# A fitted model's guesses for known or invented materials (not calculations)

Compound & Functional & Remark & Result \\
\hline
Ga0.0625In0.9375P–Mg0.625Zn0.375S heterointerface (substrate: MgS(001)) & ML-HSE06+SOC & this method failed a lab check & valence band offset (In0.9375Ga0.0625P relative to Zn0.375Mg0.625S) 1.8 eV \\
AlSb–Cd0.375Mg0.625S0.3125Se0.6875 heterointerface (substrate: InP(001)) & ML-HSE06+SOC & this method failed a lab check & valence band offset (AlSb relative to Cd0.375Mg0.625S0.3125Se0.6875) 2.1 eV \\
In0.875Al0.125As0.125P0.875–Ga0.4375In0.5625As heterointerface (substrate: InP(110)) & ML-HSE06+SOC & this method failed a lab check & valence band offset (In0.875Al0.125As0.125P0.875 relative to In0.5625Ga0.4375As) -0.4 eV \\
Ga0.4375In0.5625As–In0.625Al0.375As0.5625Sb0.4375 heterointerface (substrate: GaAs(001)) & ML-HSE06+SOC & this method failed a lab check & valence band offset (In0.5625Ga0.4375As relative to In0.625Al0.375As0.5625Sb0.4375) -0.5 eV \\
Cd0.75Zn0.25Se–InSb0.1875As0.8125 heterointerface (substrate: Zn0.25Cd0.75Se(001)) & ML-HSE06+SOC & this method failed a lab check & valence band offset (Zn0.25Cd0.75Se relative to InAs0.8125Sb0.1875) -1.1 eV \\
Al0.5625In0.4375As–Al0.9375Ga0.0625As0.8125Sb0.1875 heterointerface (substrate: GaSb(001)) & ML-HSE06+SOC & this method failed a lab check & valence band offset (In0.4375Al0.5625As relative to Al0.9375Ga0.0625As0.8125Sb0.1875) -0.1 eV \\
Ga0.75Al0.25As–Ga0.0625Al0.9375P heterointerface (substrate: AlSb(001)) & ML-HSE06+SOC & this method failed a lab check & valence band offset (Al0.25Ga0.75As relative to Al0.9375Ga0.0625P) 0.5 eV \\
AlSb0.125As0.875–Al0.75Ga0.25As0.75P0.25 heterointerface (substrate: AlP(110)) & ML-HSE06+SOC & this method failed a lab check & valence band offset (AlAs0.875Sb0.125 relative to Al0.75Ga0.25As0.75P0.25) 0.3 eV \\